# Surrogate-model predictions for materials that may not exist (not calculations)

formula  symmetry  theory  result
TiGeO4  Cmmm  ML-r²SCAN  ε_∞ 5.36
BaBi2F12  P-1  ML-HSE06  ε_∞ 2.40
BaScHfBS6  Pc  ML-HSEsol  ε_∞ 5.84
Cu2CdGeSe2S2  C2  ML-r²SCAN  r2SCAN-calculated ε_inf 9.8
Hf4InSi2Sn3SbO22  P-1  ML-r²SCAN  r2SCAN-calculated ε_inf 3.98
Sr6Ta2O11  P-4  ML-HSE06  ε_∞ 3.41
RbTaWO6  Ima2  ML-r²SCAN  ε_∞ 4.29
BeB2Se4  I-4  ML-r²SCAN  r2SCAN-calculated ε_inf 7.01
NaPaO3  Pm-3m  ML-r²SCAN  r2SCAN-calculated ε_inf 4.04
BiAl(BO3)2  Cm  ML-HSE06  ε_∞ 3.17
BiP2O6F  P21/c  ML-HSE06  ε_∞ 2.96
SrAg2S2  P-3m1  ML-r²SCAN and r²SCAN+rVV10  ε_∞ 6.19